Task: estimate the ML model of a dielectric-dependent hybrid with spin–orbit coupling result for the PbSnO3/BaZrO3 heterojunction, strained to PbSnO3 (001) (remark: this method failed a lab check).
Answer: conduction band lineup (second layer measured from the first layer) 1.41 eV

Q: What does ML-r2SCAN meta-GGA give for the (001) facet of CTa3O [P4/nmm, tetragonal]?
A: The E_vac − E_F is 3.20 eV.

Task: estimate the ML-r²SCAN+U, with HSE06's ε∞ result for Rh4Gd4Cu4HfTiO20 [P-1].
Answer: static dielectric constant 20.7

Task: estimate the ML-r2SCAN meta-GGA result for the (160) facet of La2Nd3PPbS7 [Pmc2_1, orthorhombic] (remark: 4f levels left out).
Answer: ionization potential 4.80 eV

Q: What does ML-r²SCAN+rVV10 give for single-layer GaS contacted by Ca2N?
A: The rigid work of separation is 1.38 J/m².

Task: estimate the ML-r2SCAN meta-GGA result for a HfNi2Si2/GaSb(001) Schottky contact.
Answer: interfacial energy 1.16 J/m²

Q: What does ML-r²SCAN+rVV10 with HSE06 band edges give for Al3Sc(111) on Li2SiO3(100) (lithium metasilicate structure)?
A: The Schottky barrier Φ_n is 2.68 eV.

Q: What does an ML model of a dielectric-dependent hybrid with spin–orbit coupling give for the BiYO3/BaZrxSn1−xO3 (x = 0.5) heterojunction, strained to Sr0.5Pb0.5HfO3 (001) (remark: this method failed a lab check)?
A: The valence band lineup (first layer measured from the second layer) is 1.42 eV.

Task: estimate the ML-r²SCAN on a learned potential's paths result for Ba migration by the interstitial mechanism in BaSnS3 [Pm-3m] (charge: 2, path: the easiest).
Answer: migration energy ΔE_m 0.78 eV

Q: What does ML-HSE06 hybrid DFT give for a fluorine atom occupying a sulfur lattice site in AmNaP2S6 [P-1, triclinic] (remark: further charges may be stable)?
A: The donor level (+/0) above E_v is 1.06 eV.

Q: What does ML-r2SCAN meta-GGA give for IrNiSb6 [C2/m, monoclinic]?
A: The room-temperature resistivity is 72 μΩ-cm.

Task: estimate the ML-r²SCAN+rVV10 result for BiLiO2 [C2/c, monoclinic].
Answer: average lattice thermal conductivity κ_L at 300 K without isotope scattering (Boltzmann transport equation, r2SCAN) 2.27 W/m·K

Q: What does ML-r2SCAN meta-GGA give for the (001) facet of AlMoHf [Cmcm, orthorhombic]?
A: The E_vac − E_F is 4.20 eV.

Q: What does ML-RPBE give for the (100) facet of rock-salt NpN?
A: The DFT-RPBE adsorption energy E_ads of N is 0.25 eV.

Q: What does ML-r²SCAN+rVV10 give for the (112) facet of CsSeH [I4/m, tetragonal]?
A: The specific surface energy is 0.24 J/m².

Q: What does ML-r2SCAN meta-GGA give for Ag2Nb3AsSe6 [Amm2]?
A: The ΔE_f is -0.71 eV/atom.

Q: What does ML-r²SCAN+rVV10 with HSE06 band edges give for single-layer WSe2 contacted by WSi2(110) (remark: this method failed a lab check)?
A: The Schottky barrier Φ_n is 0.63 eV.

Q: What does ML-r²SCAN+rVV10 give for the N-ended tungsten carbide-structured TaN(0001)/Rh(001) interface (remark: this method failed a lab check)?
A: The interfacial cleavage energy is 4.02 J/m².

Q: What does ML-r²SCAN+rVV10 with HSE06 band edges give for a rhombohedral KLaO2(10-14)/cubic pyrochlore Ca2Ta2O7(100) junction, lattice match 2?
A: The valence band lineup (film measured from the substrate) is -0.54 eV.

Q: What does ML-r²SCAN+rVV10 with HSE06 band edges give for Fm-3m ZrN(100) on P-3m1 La2O3(0001) (remark: this method failed a lab check)?
A: The Schottky barrier Φ_n is 0.94 eV.

Task: estimate the ML-r²SCAN+rVV10 with HSE06 band edges result for P4/mmm TiAlN2(001) [rock salt (100)] on P-4m2 AlInAs2(112) [zincblende (110)] (remark: this method failed a lab check).
Answer: Schottky barrier Φ_n 0.65 eV

Task: estimate the ML-r2SCAN meta-GGA result for a neutral selenium vacancy in Bi2Se3O9 [P2_1/c, monoclinic] (Se-rich).
Answer: formation energy E_f 4.52 eV

Task: estimate the ML-HSE06 hybrid DFT result for GaNdO3 [R-3c, rhombohedral].
Answer: electronic contribution to the dielectric constant 4.24

Task: estimate the ML-r²SCAN+rVV10 with HSE06 band edges result for F on S's site in InSb2S4Cl [C2/m] (in the growth that favours it most) (remark: further charges may be stable).
Answer: formation energy (E_F = E_g/2) 0.20 eV